Surrogate-model predictions

1. CuZn(110) on top of corundum-structured Ga₂O₃(0001): ML-estimated r²SCAN+rVV10 (remark: this method failed a lab check: a work of adhesion's change between two substrates) interface separation energy 1.4 J/m2